Estimates for ideal, clean interfaces

## hexagonal ZrB2(11-20)/MoSi2-type OsAl2(101) stack
surrogate r2SCAN+rVV10 results
remark: this method failed a lab check: work of separation
work of separation: 3.76 J/m²

## γ′-Cu3Al(100)/cubic ScAl3(111) stack
surrogate r2SCAN+rVV10 results
work of separation: 2.71 J/m²

## γ′-Cu3Al(021)/rock-salt ThSe(100) stack
surrogate r2SCAN+rVV10 results
work of separation: 2.03 J/m²

## Fm-3m CrN(100) on P-62m CaP(10-10)
surrogate r2SCAN+rVV10 results
work of separation: 1.55 J/m²

## cubic InP(111)A/antifluorite Li2O(111) stack
surrogate r2SCAN+rVV10 results
work of separation: 0.4 J/m²

## orthorhombic NiSi(001)/hexagonal Tm(10-11) stack
surrogate r2SCAN+rVV10 results
work of separation: 3.75 J/m²

## Cu(111) on Ta-terminated Ta2B(001)
surrogate r2SCAN+rVV10 results
remark: this method has passed no lab check, and failed one on pairs that react
work of separation: 4.12 J/m²

## Cmcm Fe3Al2Si4(010) on R-3c IrF3(10-14)
surrogate r2SCAN+rVV10 results
remark: this method failed a lab check: work of separation
work of separation: 4.3 J/m²

## P-6m2 NbN(10-11) on Fm-3m AgBr(110)
surrogate r2SCAN+rVV10 results
remark: this method failed a lab check: work of separation
work of separation: 2.28 J/m²

## tetragonal MoO2(101)/trigonal BaMg2Bi2(0001) stack
surrogate r2SCAN+rVV10 results
remark: this method failed a lab check: work of separation
work of separation: 1.34 J/m²

## hexagonal InN(0001)A/hexagonal AlN(0001)B stack
surrogate r2SCAN+rVV10 results
work of separation: 3.27 J/m²

## TaN(11-20) [P-6m2]/cubic InP(110) stack
surrogate r2SCAN+rVV10 results
remark: this method failed a lab check: work of separation
work of separation: 1.76 J/m²